# Estimates from a network trained on simulations for materials that may not exist (not simulated directly)

Crystal & Functional & Remark & φ$_{Bn}$ [eV] \\
\hline
Hf$_{5}$Sn$_{3}$ contact to GaN (000-1) & ML-r²SCAN with HSE06 band edges & this method failed a lab check & 0.89 \\
Nb3Te on GaN(0001) & ML-r²SCAN with HSE06 band edges & this method failed a lab check & 0.64 \\